# Surrogate-model predictions

At the ML-r2SCAN+rVV10 level, TbInZrS5 (#36) (remark: 4f levels left out) shows an estimated least direct gap of 1.8 eV.